* amorphous Ga26As35Se39 (at.%): ML-HSE (remark: a learned potential made the glass) estimated band gap excluding tail states 2.10 eV
* Mn8Ir13Sb8 [F-43m], (311) face: ML-r²SCAN E_surf 1.47 J/m^2
* BaPtMg11 [Cmmm]: ML-r²SCAN ΔHf -0.19 eV per atom
* Zr3Cu4Ge2 [P-62m]: ML-PBEsol+SOC bulk resistivity at room temperature 82 μΩ cm
* GaP0.3125As0.6875/In0.3125Ga0.6875As0.125P0.875 (substrate: GaP(001)): ML-HSE06+SOC (remark: this method failed a lab check) valence-band offset (GaAs0.6875P0.3125 minus In0.3125Ga0.6875As0.125P0.875) 0.25 eV
* Dy2O3 on monolayer MoS2: ML-r2SCAN with hybrid band edges (remark: a learned potential made the glass; this method failed a lab check; 4f levels left out) conduction-band offset (Dy2O3 minus MoS2) 3.26 eV
* monazite-type YPO4: ML-PBE0 static k value 11.7
* Ba4B3O10 [P21/c]: ML-r²SCAN incompressibility 57 GPa
* amorphous (Nb2O5)0.513(Al2O3)0.257(ZnO)0.23: ML-r²SCAN (remark: a learned potential made the glass) static relative permittivity εr 16.8
* ScTl3B3SbS10 [P-1]: ML-r2SCAN+rVV10 incompressibility 24.4 GPa
* LiBr(110)/Nd2O2S(0001) heterointerface: ML-r2SCAN+rVV10 with HSE06 band edges (remark: 4f levels left out) valence-band offset (LiBr minus Nd2O2S) -0.82 eV
* Ti4Ta2O13 [C2/c]: ML-optB86b-vdW ΔHf -3.12 eV per atom
* Cm AlGa3N4(010) [wurtzite (11-20)] on R-3m CdCl2(0001): ML-r2SCAN+rVV10 with HSE06 band edges valence-band offset (AlGa3N4 minus CdCl2) 2.62 eV
* SrTeSe3 [P212121]: ML-r2SCAN+rVV10 modulus of rigidity (G) 15.8 GPa
* Cs4Rb8GaCu3Te12As2 [R-3]: ML-r2SCAN+rVV10 ΔHf -0.83 eV per atom
* RhTe2/monolayer TiS3: ML-r2SCAN+rVV10 ideal work of separation (unrelaxed) 0.33 J/m^2
* RuSi [P213], Ga on Si's site, in the growth that favours it most: ML-r2SCAN with HSE06 band edges (remark: further charges may be stable) energy of defect formation with the Fermi level at the gap centre 0.30 eV
* SnTeAs2Ir2 [Fdd2]: ML-r²SCAN hole mass 0.34 mₑ
* SrB2C2 [Pnnm], (110) surface: ML-r²SCAN CO adsorption energy (r2SCAN) -1.54 eV
* amorphous As74Al26 oxide: ML-r²SCAN (remark: a learned potential made the glass) estimated Eg including tail states 3.47 eV
* PbSn0.25Zr0.75O3/BaZrO3 (substrate: SrHf0.5Sn0.5O3(001)): an ML model of a dielectric-dependent hybrid+SOC (remark: this method failed a lab check) conduction-band offset (BaZrO3 minus PbZr0.75Sn0.25O3) 0.84 eV
* amorphous Y19Si19Te62 (at.%): ML-r²SCAN (remark: a learned potential made the glass) static relative permittivity εr 14.8
* spinel Sc2CdS4, neutral sulfur vacancy (V_S), S-rich: ML-r2SCAN+rVV10 energy of formation 3.43 eV
* GeP2N4 [Cmm2], (010) surface, from the bulk band edges: ML-r²SCAN ionisation energy 6.39 eV